ML estimates for real and hypothetical materials.

ML-r²SCAN with HSE06 band edges gives the AlN(000-1)/TiZn3 interface (remark: this method failed a lab check) a Schottky barrier Φ_n of 2.47 eV. ML-r²SCAN with HSE06 band edges gives the CdSe(0001)/TaNi2Ga interface (remark: this method failed a lab check) a Schottky barrier Φ_n of -0.35 eV.